Estimates from a network trained on simulations for materials that may not exist (not first-principles results)

compound, symmetry, theory, direct absorption onset at α = 10 μm⁻¹ [eV]
LiAlSi, No. 216, ML-r2SCAN shifted to the HSE06 gap, 2.59
Rb2AsOF5, No. 143, ML-r2SCAN shifted to the HSE06 gap, 8.08
RbGe2V3O9, P63/mmc, ML-r2SCAN+U shifted to the HSE06 gap, 3.74
Fr2AsH5, No. 107, ML-r2SCAN+rVV10 shifted to the HSE06 gap, 3.97